an ML model of the study of adsorption in HSE06+D4 (starting from r²SCAN's structures) predicts that Y2CuGe4Rh(1 0 3) (P21/m) has a CO adsorption energy (HSE06+D4) of -1.40 eV. ML-DFT-r2SCAN predicts that AuBi2LaTe2O12(0001) (P-6m2) has a r²SCAN adsorption energy of CO of -0.74 eV. ML-RPBE gives Ti3Sb2(0 1 0) (Cmcm) a RPBE ΔE_ads(*H) of -0.78 eV. ML-RPBE predicts that Ru21Rh2As6(1 1 1) (Fm-3m) has a RPBE ΔE_ads(*H) of -0.48 eV. ML-RPBE predicts that Mo3Sr4CO12(20-21) (P63/mmc) has a RPBE ΔE_ads(*N) of 0.61 eV. an ML model of the study of adsorption in HSE06 (starting from r²SCAN's structures) gives In4Au3Ba(2 1 2) (P4/mmm) an OH adsorption energy (HSE06) of -0.60 eV. ML-RPBE gives Mo4NbHf(1 3 1) (Cmmm) a RPBE ΔE_ads(*C) of 1.01 eV. ML-RPBE gives Ga4Pd6Hf(20-21) (P-6m2) a RPBE ΔE_ads(*S) of -1.87 eV. an ML model of the study of adsorption in HSE06+D4 (starting from r²SCAN's structures) predicts that Pd3YP(0 0 1) (I4mm) has a hydrogen adsorption energy E_ads at the HSE06-D4 level of -0.61 eV. ML-RPBE predicts that the (130) surface of Pd3V (Pmmn) has a RPBE ΔE_ads(*N) of -0.53 eV. ML-RPBE gives GaCo2Sc4Ge(1 0 0) (P4/mmm) a RPBE ΔE_ads(*N) of -2.06 eV. ML-DFT-r2SCAN gives Al3Si(1 1 0) (P42/n) a meta-GGA (r2SCAN) adsorption energy for *H of -0.24 eV. ML-RPBE predicts that Sc2CaO4(1 3 0) (Cmcm) has a RPBE ΔE_ads(*N) of 2.43 eV. ML-RPBE predicts that LaIn9AsPt17(1 0 3) (P-4m2) has a RPBE ΔE_ads(*H) of -0.45 eV. ML-DFT-r2SCAN gives CoNiCsF6(1 1 0) (Imma) a meta-GGA (r2SCAN) adsorption energy for *H of -1.14 eV. an ML model of the study of adsorption in HSE06 (starting from r²SCAN's structures) gives the (0001) surface of RuIr3Ga12 (P-6m2) a HSE06 ΔE_ads(C) of 3.71 eV. an ML model of the study of adsorption in HSE06 (starting from r²SCAN's structures) gives InBa3As3(0 1 0) (Cmce) a HSE06 ΔE_ads(S) of -0.99 eV. ML-RPBE predicts that the (001) surface of Ti10NbFe17S48 (C2/m) has a RPBE ΔE_ads(*H) of -0.25 eV. ML-DFT-r2SCAN gives Pt19OsLa16Cr4(1 2 1) (I4) a meta-GGA (r2SCAN) adsorption energy for *N of -1.53 eV. ML-RPBE gives the (123) surface of BaSr2In (Immm) a RPBE ΔE_ads(*N) of -0.64 eV. ML-RPBE gives Fe2Re3Si3(10-11) (P63/mcm) a RPBE ΔE_ads(*O) of -0.66 eV. an ML model of the study of adsorption in HSE06+D4 (starting from r²SCAN's structures) predicts that the (10-11) surface of Ga2Ni3Ge3Se3 (R32) has a fluorine adsorption energy E_ads at the HSE06-D4 level of -0.57 eV. an ML model of the study of adsorption in HSE06 (starting from r²SCAN's structures) predicts that RhTcTiGe(1 1 0) (F-43m) has a HSE06 ΔE_ads(C) of 1.73 eV. ML-RPBE gives OsB2(10-11) (P6/mmm) a RPBE ΔE_ads(*C) of 2.60 eV. an ML model of the study of adsorption in HSE06+D4 (starting from r²SCAN's structures) gives Ga2CaB2O7(1 0 0) (Cmcm) a fluorine adsorption energy E_ads at the HSE06-D4 level of 1.15 eV. ML-DFT-r2SCAN predicts that W7Pt16Ir8Mo(0 1 0) (Pmmm) has a meta-GGA (r2SCAN) adsorption energy for *H of -0.69 eV. ML-RPBE predicts that InZnMg(1 1 0) (F-43m) has a RPBE ΔE_ads(*H) of 0.07 eV. ML-RPBE gives Al2NbC3(10-12) (P63/mmc) a RPBE ΔE_ads(*H) of -1.03 eV. ML-RPBE gives PtY3O(0 0 1) (Cmcm) a ΔE_ads(CO) at the RPBE level of -2.03 eV. ML-DFT-r2SCAN predicts that Rh3O7(0 0 1) (P42/mnm) has a r²SCAN adsorption energy of H2O of -0.88 eV. an ML model of the study of adsorption in HSE06+D4 (starting from r²SCAN's structures) gives MoAlBa3O8(10-10) (P-62m) a hydrogen adsorption energy E_ads at the HSE06-D4 level of -2.57 eV. ML-RPBE gives Zn4Au2Pd(1 5 1) (Cmmm) a RPBE ΔE_ads(*H) of 0.15 eV.